1. Sr3Pt4Ga4 [I-43m, cubic]: ML-r²SCAN volume-normalised absorption cross-section of a small spherical particle in water over 700–1350 nm 6.34 μm²/μm³
2. AcHClF [R3m, rhombohedral]: ML-r²SCAN+rVV10 estimated direct band gap with SOC 5.24 eV
3. Cr3AtBr7 [I422]: ML-r²SCAN+rVV10 energy of the next same-spin conduction band above the lowest conduction band 0.02 eV
4. Sb3Te2S8 [C2/m, monoclinic]: ML-r²SCAN+rVV10 volume-normalised absorption cross-section of a small spherical particle in water over 700–1350 nm 3.86 μm²/μm³
5. Na2MgMnF6 [R3, rhombohedral]: ML-r²SCAN+U energy of the next same-spin conduction band above the lowest conduction band 2.19 eV
6. MgInAlO4 [Cmcm, orthorhombic]: ML-r²SCAN zero-point energy correction 75 meV/atom
7. In(TeO3)F [P2_1/c, monoclinic]: ML-r²SCAN+rVV10 energy offset of the second conduction band from the first 0.07 eV
8. Ac2TcO5 [I4/m]: ML-r²SCAN with spin–orbit coupling CB spin-splitting coefficient α 0.0000 eV Å
9. La2PdIn3 [Pmm2, orthorhombic]: ML-r²SCAN reflectance at 550 nm 50.0 %
10. ordered Cs0.5Rb0.5O [C2/c, monoclinic]: ML-r²SCAN+rVV10 shifted to the HSE06 gap Abbe no. 30.5
11. cubic CsF(100)/orthorhombic InVO4(001): ML-r²SCAN+rVV10 with HSE06 band edges CBM of CsF relative to InVO4 1.65 eV
12. ZrMoGa [Imma, orthorhombic]: ML-r²SCAN reflectance at 633 nm 57.8 %
13. V4SbIr5 [P4/mmm, tetragonal]: ML-r²SCAN unscreened intraband plasma energy 4.64 eV
14. La3HfP5 [P6_3/mcm, hexagonal]: ML-r²SCAN+rVV10 Im ε_inter at ħω = 0.75 eV 8.3
15. rhombohedral RbLuO2(0001)/SeO2(110) (P4_12_12), lattice match 2: ML-r²SCAN+rVV10 with HSE06 band edges CBM of RbLuO2 relative to SeO2 2.78 eV
16. MnFe7 [Im-3m, cubic], (211) slab: ML-r²SCAN directionally averaged tensile surface stress 1.48 N/m